intermetallic PtAuGa2 (P-3m1, #164) | ML-r2SCAN | bulk modulus 125 GPa
intermetallic LaCr2Al20 (Fd-3m, #227) | ML-r2SCAN | bulk modulus 92 GPa
Tl2YSb4O12Cl (R-3m, #166) | ML-r²SCAN+rVV10 | bulk modulus 88 GPa
C8H19NO8 (P-1, #2) | ML-r²SCAN+rVV10 | bulk modulus 19.9 GPa
cadmium calcium sulfide CdCaS2 (P-42c, #112) | ML-r²SCAN+rVV10 | bulk modulus 49.4 GPa
KNaAl2Te2Se2 (P-421m, #113) | ML-r²SCAN+rVV10 | bulk modulus 28.3 GPa
intermetallic Zr2AgAl3 (R-3m, #166) | ML-r2SCAN | bulk modulus 122 GPa
CuInTiTe3 (Cmcm) | ML-r²SCAN+rVV10 | bulk modulus 38.7 GPa